# Predictions of a model fitted to DFT for materials that may not exist (not first-principles results)

With ML-r2SCAN, we obtain for Mg8Cu2Ge [C2/m, #12] a reflectance (650 nm) of 74.2 %.